ML estimates (not first-principles results)

[ML-DFT-r2SCAN] BiPbTe2 [R-3m]: bulk modulus = 45.3 GPa